Surrogate-model predictions

According to ML-estimated HSE06, C at a site normally held by O adjacent to Ni at an interstitial site in cuprite Cu2O has a E_B (neutral) of 1.54 eV. At the ML-estimated HSE06 level, the Na_Cd-Sc_Cd complex in zinc-blende CdTe shows an energy lowering upon pairing, Na_Cd(-1) + Sc_Cd(+1) → Na_Cd–Sc_Cd(0) of 0.31 eV.